Surrogate-model predictions

| formula | functional | remark | W_sep [J/m^2] |
|---|---|---|---|
| NiB(010) [Cmcm] on top of MgAl2O4(100) [Fd-3m] | ML-r2SCAN+rVV10 | this method failed a lab check: work of separation | 0.93 |
| AgAlTe2(101) [I-42d] on top of RuSi(110) [P213] | ML-r2SCAN+rVV10 | - | 1.18 |
| Sm2O2Se(01-11) [P-3m1] on top of Si(100) [Fd-3m] | ML-r2SCAN+rVV10 | - | 1.36 |
| P4/mbm V3B2(110) on I4/mmm In(101) | ML-r2SCAN+rVV10 | - | 3.01 |